crystal; space group; functional; distance to the next conduction band [eV]
NaTlAg2Te2; P-3m1, No. 164; ML-r²SCAN; 0.62
Ge12H9Cl2N5OZn2; C2/c, No. 15; ML-r²SCAN+rVV10; 0.06
Sr2BeS3; P6_3mc, No. 186; ML-r²SCAN+rVV10; 0.28
Li2SrCaBr6; R3, No. 146; ML-r²SCAN+rVV10; 0.36
BiSbO2S; Pnma, No. 62; ML-r²SCAN; 0.12
GaLaCF2; P3m1, No. 156; ML-r²SCAN; 1.61
ScCoS3; P212121; ML-r²SCAN; 0.03
NaCa2LaS4; P2/m, No. 10; ML-r²SCAN; 1.00
Cs4NpTl2Ge2F18; P312; ML-r²SCAN; 0.33
ScIn7O12; R-3, No. 148; ML-r²SCAN; 2.81
OsAsSe; P21/c; ML-r²SCAN+rVV10; 0.07
C12H18O2; P-1; ML-r²SCAN+rVV10; 0.23
Na3CS2; R-3m, No. 166; ML-r²SCAN+rVV10; 0.41
TlLaW2O8; C2/m, No. 12; ML-r²SCAN; 0.13
C19H20BrNAl3; P1, No. 1; ML-r²SCAN+rVV10; 0.83
NaUO2(LaO3); Pbcm, No. 57; ML-r²SCAN; 0.00
Bi3WO6(BO3); P6_3, No. 173; ML-r²SCAN; 0.12
C12H8FePt4S2; P-1, No. 2; ML-r²SCAN+rVV10; 0.30
Mg2(AlO3)F; R3; ML-r²SCAN; 3.08
C20H28Se4; P2; ML-r²SCAN+rVV10; 0.03
Ni(HF)2(AsF6)2; P-1; ML-r²SCAN+rVV10; 0.34
CsKMg2Si2O7; P-1, No. 2; ML-r²SCAN; 1.60
CsPSe2O8; R-3, No. 148; ML-r²SCAN; 0.74
CaV2F12; P1, No. 1; ML-r²SCAN+rVV10; 0.00